Predictions of a model fitted to DFT for possibly hypothetical materials

Within ML-r2SCANh, Zn3Ti4W3O20 [P2/c] (remark: without LO-TO splitting) is found to have a maximum zone-center phonon frequency (no LO-TO splitting) of 925 cm-1. Within ML-PBEsol, NaAlS2 [P21/c] (remark: without LO-TO splitting) is found to have a maximum zone-center phonon frequency (no LO-TO splitting) of 506 cm-1. Within ML-r2SCAN+U, LaFe2BiO6 [C2] (remark: without LO-TO splitting) is found to have a maximum zone-center phonon frequency (no LO-TO splitting) of 657 cm-1. Li13Br17 [C2] was studied in ML-r2SCAN+D4 (remark: without LO-TO splitting), where its maximum zone-center phonon frequency (no LO-TO splitting) equals 334 cm-1. Ga2SiO5 [C2/c] was studied in ML-r2SCAN (remark: without LO-TO splitting), where its maximum zone-center phonon frequency (no LO-TO splitting) equals 978 cm-1. V4Rh5As5 [I-4] was studied in ML-r2SCAN (remark: without LO-TO splitting), where its maximum zone-center phonon frequency (no LO-TO splitting) equals 306 cm-1. Ba2Sr2LaSc2BO12 [Fm-3m] was studied in ML-r2SCAN+U (remark: without LO-TO splitting), where its maximum zone-center phonon frequency (no LO-TO splitting) equals 1015 cm-1. Within ML-r2SCAN+rVV10, PoTeSe [P212121] (remark: without LO-TO splitting) is found to have a maximum zone-center phonon frequency (no LO-TO splitting) of 177 cm-1. Within ML-r2SCAN+rVV10, S6H4I2 [P21/c] (remark: without LO-TO splitting) is found to have a maximum zone-center phonon frequency (no LO-TO splitting) of 2227 cm-1. cesium magnesium fluoride (CsMgF3) [Pm-3m] was studied in ML-r2SCAN (remark: without LO-TO splitting), where its maximum zone-center phonon frequency (no LO-TO splitting) equals 354 cm-1. Within ML-r2SCAN+rVV10, CuSi2InCa4 [I-42m] (remark: without LO-TO splitting) is found to have a maximum zone-center phonon frequency (no LO-TO splitting) of 297 cm-1. Within ML-r2SCAN, Cs4Rb2Ti2O7 [P21/c] (remark: without LO-TO splitting) is found to have a maximum zone-center phonon frequency (no LO-TO splitting) of 807 cm-1. MgZnBeO3 [Pna21] was studied in ML-r2SCANh (remark: without LO-TO splitting), where its maximum zone-center phonon frequency (no LO-TO splitting) equals 796 cm-1. CaAu3Zn7 [R-3c] was studied in ML-r2SCAN (remark: without LO-TO splitting), where its maximum zone-center phonon frequency (no LO-TO splitting) equals 216 cm-1. Mg9Ta4Fe3O22 [Cmmm] was studied in ML-r2SCAN+U (remark: without LO-TO splitting), where its maximum zone-center phonon frequency (no LO-TO splitting) equals 809 cm-1. Within ML-r2SCAN, Cl3Sb [P63/mmc] (remark: without LO-TO splitting) is found to have a maximum zone-center phonon frequency (no LO-TO splitting) of 293 cm-1. Within ML-r2SCAN+rVV10, SrLaAgSe3 [Cmcm] (remark: without LO-TO splitting) is found to have a maximum zone-center phonon frequency (no LO-TO splitting) of 178 cm-1. Within ML-r2SCAN+U, Ba4LaSb3O12 [Ama2] (remark: without LO-TO splitting) is found to have a maximum zone-center phonon frequency (no LO-TO splitting) of 731 cm-1. Within ML-r2SCAN, Li6Cu6B2As3P3O16 [Pm] (remark: without LO-TO splitting) is found to have a maximum zone-center phonon frequency (no LO-TO splitting) of 1263 cm-1. Within ML-r2SCAN, Ce2Sm3Gd3O12 [Ama2] (remark: without LO-TO splitting) is found to have a maximum zone-center phonon frequency (no LO-TO splitting) of 599 cm-1. C23H27BrO4 [P1] was studied in ML-r2SCAN (remark: without LO-TO splitting), where its maximum zone-center phonon frequency (no LO-TO splitting) equals 3126 cm-1. CdW3Cl12 [Fdd2] was studied in ML-r2SCAN (remark: without LO-TO splitting), where its maximum zone-center phonon frequency (no LO-TO splitting) equals 359 cm-1. Within ML-r2SCAN, Li6FeH8 [Fm-3m] (remark: without LO-TO splitting) is found to have a maximum zone-center phonon frequency (no LO-TO splitting) of 1499 cm-1. Fr2KTc3F18 [P-1] was studied in ML-r2SCAN (remark: without LO-TO splitting), where its maximum zone-center phonon frequency (no LO-TO splitting) equals 693 cm-1.